Predictions of a model fitted to DFT (not simulated directly)

[ML-DFT-r2SCAN] FeAsSe (space group P21/c, #14): static k value = 32.8
[ML-DFT-r2SCAN] AlCu/a-HfO2 interface (remark: a learned potential made the glass): unrelaxed W_ad = 1.90 J/m2
[ML-RPBE] MoGe (molybdenum germanide) (space group P4/nmm, #129), (0 0 1) surface: DFT-RPBE adsorption energy E_ads of N = 0.24 eV
[ML-DFT-r2SCAN] Nd5O10Te2Cl3 (space group C2/m, #12): static k value = 17.2
[ML-DFT-r2SCAN] CZGeS (Cu2ZnGeS4) (space group I-42m, #121): static k value = 10.4
[ML-DFT-HSE06] Ba3Y2MoO9 (barium yttrium molybdenum oxide) (space group P-3m1, #164), (11-20) surface, from the bulk band edges: VBM depth below vacuum = 6.41 eV
[ML-DFT-r2SCAN] Pd-Pt-Au compound Pd2PtAu (space group R-3m, #166): shear modulus G = 50 GPa
[ML-r2SCAN with HSE06 band edges] GaZrNbO6 (gallium zirconium niobium oxide) (space group P321, #150), point defect Fe_Ga, optimal growth conditions for forming the defect (remark: further charges may be stable): formation energy with the Fermi level at midgap = 0.12 eV